Surrogate-model predictions

Formula, Space group, System, Method, Remark, Result
monoclinic hafnium oxide, "P2_1/c, monoclinic", Mo substituting for Hf adjacent to an interstitial Ni atom, estimated HSE06, shallow levels aren't counted, E(0/+) - E_VBM 3.3 eV
α-Al2O3, R-3c, Ta on Al's site next to interstitial Na, ML-estimated HSE06, shallow levels aren't counted, E(2+/3+) - E_VBM 4.2 eV
germanium (Ge), -, substitutional N dopant adjacent to an interstitial C atom, estimated HSE06, shallow levels aren't counted, E(-/0) - E_VBM 0.52 eV
gallium antimonide (GaSb), -, Li substituting for Ga adjacent to a Ga vacancy, ML-predicted HSE06, shallow levels aren't counted, E(3-/2-) - E_VBM 0.29 eV
β-Ga2O3, C2/m, Ti on Ga's site next to interstitial Ga, ML-HSE06, shallow levels aren't counted, E(+/3+) - E_VBM 3.63 eV
InGaZnO4, P2/m, "Ge on Zn's site next to Ti on Zn's site, an ordered alloy", ML-HSE06, shallow levels aren't counted, E(2+/4+) - E_VBM 2.85 eV
3C-SiC, F-43m, Ga on C's site next to P on Si's site, ML-predicted HSE06, shallow levels aren't counted, E(0/+) - E_VBM 0.69 eV
baddeleyite (zirconia), -, Al substituting for Zr adjacent to In substituting for Zr, ML-estimated HSE06, shallow levels aren't counted, E(0/+) - E_VBM 0.47 eV